A fitted model's guesses for known or invented materials

crystal; symmetry; theory; μ0M [T]
rhombohedral intermetallic W3Ru4Ag; R3m, no. 160; ML-DFT-r2SCAN; 0.037